Machine-learning estimates, not calculations

ML-predicted HSE06 gives the Sr(Hf)–Sr(Zr) center in ordered Hf0.5Zr0.5O2 (space group Pc, No. 7) (an ordered alloy) a pair binding energy (positive means attraction) for Sr(Hf)²⁻ + Sr(Zr)²⁻ ⇌ (Sr(Hf)-Sr(Zr))⁴⁻ of -0.51 eV. ML-estimated HSE06 predicts that the P(O)–H(i) center in α-quartz SiO2 has a pair binding energy (positive means attraction) for P(O)⁺ + H(i)⁺ ⇌ (P(O)-H(i))²⁺ of -0.43 eV. ML-HSE06 predicts that the Cl(C)–Ni(i) center in 4H-SiC (space group P63mc, No. 186) has a pair binding energy (positive means attraction) for Cl(C)⁻ + Ni(i)⁰ ⇌ (Cl(C)-Ni(i))⁻ of 1.12 eV. estimated HSE06 gives Cd on Hf's site next to interstitial O in monoclinic HfO2 (space group P21/c) a pair binding energy (positive means attraction) for Cd(Hf)²⁻ + O(i)²⁻ ⇌ (Cd(Hf)-O(i))⁴⁻ of -0.55 eV. ML-HSE06 predicts that the C(i)–H(i) center in θ-Al2O3 (space group C2/m, No. 12) has a pair binding energy (positive means attraction) for C(i)⁺ + H(i)⁺ ⇌ (C(i)-H(i))²⁺ of -0.36 eV. estimated HSE06 predicts that Ca on Zn's site next to interstitial N in InGaZnO4 (space group P2/m) (an ordered alloy) has a pair binding energy (positive means attraction) for Ca(Zn)⁰ + N(i)⁺ ⇌ (Ca(Zn)-N(i))⁺ of 0.19 eV. ML-estimated HSE06 gives the Be(Ga)–F(i) center in beta-Ga2O3 a pair binding energy (positive means attraction) for Fermi level at the conduction band minimum of -0.2 eV. surrogate HSE06 predicts that interstitial Be next to interstitial Li in wurtzite GaN (space group P63mc) has a pair binding energy (positive means attraction) for neutral defects of -0.13 eV.